# Learned estimates of DFT results for real and hypothetical materials (not simulated directly)

Task: estimate the ML-r²SCAN+rVV10 result for amorphous Sn43In23Al22Si12 oxide (remark: a learned potential made the glass).
Answer: Young's modulus 120 GPa